Estimated by a model fitted to DFT

4H-SiC [P63mc], substitutional manganese on the silicon site adjacent to substitutional vanadium on the silicon site by ML-estimated HSE06 (remark: shallow levels aren't counted) -> charge-state transition level (-/2-) under the CBM 0.54 eV
monoclinic HfO2, As atom occupying a Hf site paired with a Ni interstitial by estimated HSE06 -> binding energy for all-neutral constituents 1.48 eV
alpha-Al2O3 [R-3c], Zr occupying one Al site next to Na at an interstitial site by ML-HSE06 -> complex binding energy, Zr_Al(0) + Na_i(+1) → Zr_Al–Na_i(+1) 0.28 eV
ZrO2, interstitially diffusing Ca with charge +2, tetragonal by ML-predicted HSE06 -> migration barrier 2.08 eV